ML estimates for possibly hypothetical materials (not first-principles results)

interface between crystalline TaTiC₂ and HfO₂
functional: ML-r²SCAN
remark: a learned potential made the glass
work per unit area to separate the interface without relaxation: 1.7 J m-2

Y3Ir on amorphous ZrO2
functional: ML-r²SCAN
remark: a learned potential made the glass
work per unit area to separate the interface without relaxation: 4.0 J m-2

interface between Zr₃In and ZrO₂, with 2 interfacial O atoms per nm²
functional: ML-r²SCAN
remark: a learned potential made the glass
work per unit area to separate the interface without relaxation: 3.9 J m-2

interface between largely disordered Pt₃La and HfO₂
functional: ML-r²SCAN
remark: a learned potential made the glass
work per unit area to separate the interface without relaxation: 2.9 J m-2

interface between AuSr and HfO₂, with 7 interfacial O atoms per nm²
functional: ML-r²SCAN
remark: a learned potential made the glass
work per unit area to separate the interface without relaxation: 3.0 J m-2

interface between Y₃Tc and ZrO₂
functional: ML-r²SCAN
remark: a learned potential made the glass
work per unit area to separate the interface without relaxation: 4.1 J m-2

interface between CaGa and Al₂O₃
functional: ML-r²SCAN
remark: a learned potential made the glass
work per unit area to separate the interface without relaxation: 2.3 J m-2

Ta3In on amorphous ZrO2 with 7 O/nm² between them
functional: ML-r²SCAN
remark: a learned potential made the glass
work per unit area to separate the interface without relaxation: 2.6 J m-2

interface between crystalline TiZrN₂ and HfSiO₄, with 4.5 interfacial O atoms per nm²
functional: ML-r²SCAN
remark: a learned potential made the glass
work per unit area to separate the interface without relaxation: 3.2 J m-2

Ag3Mo on amorphous Al2O3 with 7 O/nm² between them
functional: ML-r²SCAN
remark: a learned potential made the glass
work per unit area to separate the interface without relaxation: 2.3 J m-2

interface between Re₃La and ZrO₂, with 7 interfacial O atoms per nm²
functional: ML-r²SCAN
remark: a learned potential made the glass
work per unit area to separate the interface without relaxation: 3.1 J m-2

interface between largely disordered Mn₃Mo and SiO₂
functional: ML-r²SCAN
remark: a learned potential made the glass
work per unit area to separate the interface without relaxation: 2.0 J m-2

interface between TaPt and Al₂O₃
functional: ML-r²SCAN
remark: a learned potential made the glass
work per unit area to separate the interface without relaxation: 2.4 J m-2

ZrW on amorphous HfO2
functional: ML-r²SCAN
remark: a learned potential made the glass
work per unit area to separate the interface without relaxation: 3.4 J m-2

interface between Tl₃Ca and HfO₂
functional: ML-r²SCAN
remark: a learned potential made the glass
work per unit area to separate the interface without relaxation: 1.6 J m-2

interface between largely disordered ZrZn and HfO₂
functional: ML-r²SCAN
remark: a learned potential made the glass
work per unit area to separate the interface without relaxation: 3.3 J m-2

interface between crystalline Hf₃WC₄ and HfO₂
functional: ML-r²SCAN
remark: a learned potential made the glass
work per unit area to separate the interface without relaxation: 2.1 J m-2

interface between largely disordered HfZn and HfO₂
functional: ML-r²SCAN
remark: a learned potential made the glass
work per unit area to separate the interface without relaxation: 3.5 J m-2

interface between Hf₃Ta and HfO₂, with 7 interfacial O atoms per nm²
functional: ML-r²SCAN
remark: a learned potential made the glass
work per unit area to separate the interface without relaxation: 3.1 J m-2

Os3In on amorphous Al2O3
functional: ML-r²SCAN
remark: a learned potential made the glass
work per unit area to separate the interface without relaxation: 0.7 J m-2

interface between crystalline Hf₃TaN₄ and ZrO₂
functional: ML-r²SCAN
remark: a learned potential made the glass
work per unit area to separate the interface without relaxation: 1.6 J m-2

Bi3Ir on amorphous SiO2
functional: ML-r²SCAN
remark: a learned potential made the glass
work per unit area to separate the interface without relaxation: 0.0 J m-2

interface between crystalline Rh and ZrO₂, with 2 interfacial O atoms per nm²
functional: ML-r²SCAN
remark: a learned potential made the glass
work per unit area to separate the interface without relaxation: 1.8 J m-2

interface between crystalline Hf₃Ta and ZrO₂
functional: ML-r²SCAN
remark: a learned potential made the glass
work per unit area to separate the interface without relaxation: 4.6 J m-2